| Crystal | Space group | Theory | High-frequency dielectric constant |
|---|---|---|---|
| Ag2CdSiS4 | Pc, #7 | ML-r2SCAN | 5.7 |